Calculated results with some random noise added

approximate HSE06 run on baddeleyite-type HfO2, defect pair of a hydrogen interstitial defect and barium replacing hafnium (remark: the host may rearrange around Ba_Hf–H_i(+1)) finished: (-1/+1) charge transition level above the VBM = 1.64 eV